Values estimated by a neural network for materials that may not exist (not simulated directly):

| compound | symmetry | theory | result |
|---|---|---|---|
| TlSn2Zn | P31m | ML-r2SCAN+rVV10 | plasma frequency ω_p 6.5 eV |
| tetragonal Ca2Ag | P4/mmm | ML-DFT (r2SCAN) | plasma frequency ω_p 4.7 eV |
| monoclinic Na2Hf3S6 | C2/m | ML-DFT (r2SCAN) | plasma frequency ω_p 3.3 eV |
| CaGdPt4 | F-43m | ML-DFT (r2SCAN) | plasma frequency ω_p 4.4 eV |
| cubic BaNb5In2O12 | Fm-3m | ML-DFT (r2SCAN) | plasma frequency ω_p 1.7 eV |
| hexagonal SrNb6Sn6 | P6/mmm | ML-DFT (r2SCAN) | plasma frequency ω_p 2.4 eV |
| monoclinic SiFeRh6 | Cm | ML-DFT (r2SCAN) | plasma frequency ω_p 3.0 eV |
| orthorhombic ZrCo2Sn2 | Pmmn | ML-DFT (r2SCAN) | plasma frequency ω_p 2.7 eV |
| rhombohedral Tl6ClO12 | R-3 | ML-DFT (r2SCAN) | r2SCAN plasma frequency 1.8 eV |
| trigonal ScV8W3 | P3m1 | ML-DFT (r2SCAN) | plasma frequency ω_p 2.9 eV |
| YRuIrSi2 | I-4m2 | ML-DFT (r2SCAN) | plasma frequency ω_p 5.0 eV |
| rhombohedral BaNi2Sn | R-3m | ML-DFT (r2SCAN) | plasma frequency ω_p 4.6 eV |
| monoclinic Mn2GaSi | P21/m | ML-DFT (r2SCAN) | plasma frequency ω_p 3.4 eV |
| trigonal Mg3ZrFe8Cu9Pt27 | P-3m1 | ML-DFT (r2SCAN) | plasma frequency ω_p 3.9 eV |
| trigonal Mn2Ga2Si | P-3m1 | ML-DFT (r2SCAN) | plasma frequency ω_p 4.5 eV |
| orthorhombic Mg2Sc5Hg2Pt3Se2 | Amm2 | ML-DFT (r2SCAN) | plasma frequency ω_p 3.1 eV |
| triclinic Zr3Ti4Cr6Bi3 | P1 | ML-DFT (r2SCAN) | plasma frequency ω_p 1.4 eV |
| CePtTi | P63/mmc | ML-DFT (r2SCAN) | plasma frequency ω_p 2.6 eV |
| triclinic ordered In5Si0.25Sn0.75As0.25P0.75 | P1 | ML-DFT (r2SCAN) | plasma frequency ω_p 3.6 eV |
| Ca3ZnCo4Ir6Ru2 | P-1 | ML-DFT (r2SCAN) | plasma frequency ω_p 2.5 eV |
| monoclinic La2NiAg2 | C2/m | ML-DFT (r2SCAN) | plasma frequency ω_p 2.8 eV |
| HfFe3NiBi8W3 | C2/m | ML-r2SCAN+rVV10 | plasma frequency ω_p 2.3 eV |
| cubic Yb2ZrAl6CdCu4 | F-43m | ML-DFT (r2SCAN) | plasma frequency ω_p 2.7 eV |
| monoclinic Sc4SiAsSe2 | P2/m | ML-DFT (r2SCAN) | plasma frequency ω_p 3.8 eV |